Surrogate-model predictions

Within ML-predicted r2SCAN+rVV10, P-62m Pd2Si(11-21) on Pna21 BeSiN2(100) (remark: this method failed a lab check: work of separation) is found to have a work of separation of 2.57 J/m².
Within ML-predicted r2SCAN+rVV10, rhombohedral LaAlO$_3$ (11$\bar{2}$0) covered by cubic YIr$_2$ (110) (remark: this method failed a lab check: work of separation) is found to have a work of separation of 1.72 J/m².
P-3m1 Sb2Te(0001) on P213 CoSi(100) was studied in ML-predicted r2SCAN+rVV10, where its work of separation equals 1.19 J/m².
Within ML-predicted r2SCAN+rVV10, trigonal AgScSe$_2$ (0001) covered by orthorhombic InS (010) is found to have a work of separation of 0.77 J/m².
cubic Ir$_3$Ge$_7$ (110) covered by hexagonal MnBi (10$\bar{1}$0) was studied in ML-predicted r2SCAN+rVV10, where its work of separation equals 1.86 J/m².
monoclinic HfZrO$_4$ (001) [ferroelectric hafnia (100)] covered by tetragonal PtS (101) was studied in ML-predicted r2SCAN+rVV10, where its work of separation equals 1.1 J/m².
P-3m1 Nd2O2Se(01-11) on F-43m ZnS(110) was studied in ML-predicted r2SCAN+rVV10, where its work of separation equals 0.71 J/m².
cubic Si (111) covered by orthorhombic Pd$_3$Te$_2$ (021) was studied in ML-predicted r2SCAN+rVV10 (remark: this method failed a lab check: work of separation), where its work of separation equals 2.53 J/m².